{"formula": "CsYP2S7", "sg": "C2", "xc": "ML-r2SCAN", "mean sound velocity v_m [km s⁻¹]": 2.11}
{"formula": "monoclinic SrOsTeO6", "sg": "C2", "xc": "ML-r2SCAN", "mean sound velocity v_m [km s⁻¹]": 2.79}
{"formula": "orthorhombic B3O2F5", "sg": "Immm", "xc": "ML-r2SCAN+U", "mean sound velocity v_m [km s⁻¹]": 2.71}
{"formula": "tetragonal Ta2RuZnSn2", "sg": "I-42d", "xc": "ML-r2SCAN", "mean sound velocity v_m [km s⁻¹]": 2.78}
{"formula": "Sc2Be8P", "sg": "Amm2", "xc": "ML-r2SCAN", "mean sound velocity v_m [km s⁻¹]": 6.67}
{"formula": "beta-Na2CuP2O7", "xc": "ML-r2SCAN", "mean sound velocity v_m [km s⁻¹]": 3.28}
{"formula": "hexagonal BaGa2O4", "sg": "P63", "xc": "ML-r2SCAN", "mean sound velocity v_m [km s⁻¹]": 2.87}
{"formula": "orthorhombic Al28Fe2Pd10Pt9", "sg": "Amm2", "xc": "ML-r2SCAN", "mean sound velocity v_m [km s⁻¹]": 3.10}
{"formula": "LaAg4In2", "sg": "I4/mmm", "xc": "ML-r2SCAN", "mean sound velocity v_m [km s⁻¹]": 2.04}
{"formula": "MgNi3Co2", "sg": "P4/mmm", "xc": "ML-r2SCAN", "mean sound velocity v_m [km s⁻¹]": 3.59}
{"formula": "tetragonal SrAuSi3", "sg": "I4mm", "xc": "ML-r2SCAN", "mean sound velocity v_m [km s⁻¹]": 3.04}
{"formula": "hexagonal Sr20LaC3O24", "sg": "P-62m", "xc": "ML-r2SCAN", "mean sound velocity v_m [km s⁻¹]": 3.34}
{"formula": "monoclinic Sr2CaMg5Ge6Ir10", "sg": "Cm", "xc": "ML-r2SCAN", "mean sound velocity v_m [km s⁻¹]": 2.77}
{"formula": "trigonal Ba3Ti2MnO9", "sg": "P-3m1", "xc": "ML-r2SCAN+U", "mean sound velocity v_m [km s⁻¹]": 4.78}
{"formula": "tetragonal Ba4CuSi7Pd6", "sg": "P4/mmm", "xc": "ML-r2SCAN", "mean sound velocity v_m [km s⁻¹]": 2.48}
{"formula": "orthorhombic La2Y4IrPt", "sg": "Amm2", "xc": "ML-r2SCAN", "mean sound velocity v_m [km s⁻¹]": 1.97}
{"formula": "Zr4TaC4", "sg": "I4/m", "xc": "ML-r2SCAN", "mean sound velocity v_m [km s⁻¹]": 4.63}
{"formula": "tetragonal MgSn5Sb", "sg": "P4/mmm", "xc": "ML-r2SCAN", "mean sound velocity v_m [km s⁻¹]": 1.28}
{"formula": "IrV2O6", "sg": "P42/mnm", "xc": "ML-r2SCAN", "mean sound velocity v_m [km s⁻¹]": 4.40}
{"formula": "rhombohedral K8PtO6", "sg": "R-3", "xc": "ML-r2SCAN", "mean sound velocity v_m [km s⁻¹]": 2.49}
{"formula": "tetragonal Ta4AgBa3", "sg": "P4/mmm", "xc": "ML-r2SCAN", "mean sound velocity v_m [km s⁻¹]": 1.58}
{"formula": "orthorhombic MgZnTe2", "sg": "Pmn21", "xc": "ML-r2SCAN+rVV10", "mean sound velocity v_m [km s⁻¹]": 2.14}
{"formula": "rhombohedral Sc3Mg2CrS8", "sg": "R-3m", "xc": "ML-r2SCAN", "mean sound velocity v_m [km s⁻¹]": 3.68}
{"formula": "monoclinic Y2Co2Ir", "sg": "C2/c", "xc": "ML-r2SCAN", "mean sound velocity v_m [km s⁻¹]": 2.31}
{"formula": "orthorhombic Ga3IO8", "sg": "Cmmm", "xc": "ML-r2SCAN", "mean sound velocity v_m [km s⁻¹]": 4.52}
{"formula": "CsCo2", "sg": "P63/mmc", "xc": "ML-r2SCAN", "mean sound velocity v_m [km s⁻¹]": 1.59}
{"formula": "filled skutterudite CeOs4Sb12", "xc": "ML-r2SCAN", "mean sound velocity v_m [km s⁻¹]": 2.88}
{"formula": "tetragonal Hf4VGe3", "sg": "I4/mcm", "xc": "ML-r2SCAN", "mean sound velocity v_m [km s⁻¹]": 3.00}
{"formula": "cubic InV4Mo", "sg": "F-43m", "xc": "ML-r2SCAN", "mean sound velocity v_m [km s⁻¹]": 2.83}
{"formula": "monoclinic Ba3Tl2Sb7As3Au10", "sg": "P2/m", "xc": "ML-r2SCAN", "mean sound velocity v_m [km s⁻¹]": 1.49}
{"formula": "trigonal Sc3Ti2VCu3Rh", "sg": "P-3m1", "xc": "ML-r2SCAN", "mean sound velocity v_m [km s⁻¹]": 3.28}
{"formula": "orthorhombic LaMgRh", "sg": "Pnma", "xc": "ML-r2SCAN", "mean sound velocity v_m [km s⁻¹]": 2.12}